# ML estimates for known or invented materials

hexagonal CdSe(10-10)/Ag2BaSnS4(001) heterojunction by ML-r2SCAN+rVV10 with HSE06 band edges -> valence band offset ΔEv (positive if lower in Ag2BaSnS4) -0.84 eV
SrO(100)/WSe2(0001) heterojunction by ML-r2SCAN+rVV10 with HSE06 band edges -> valence band offset ΔEv (positive if lower in WSe2) -0.14 eV